Compound	Space group	Functional	Reflectance at 650 nm [%]
monoclinic Sr<sub>2</sub>Pr<sub>5</sub>Ga<sub>3</sub>Au<sub>8</sub>	C2, #5	ML-r²SCAN	57.7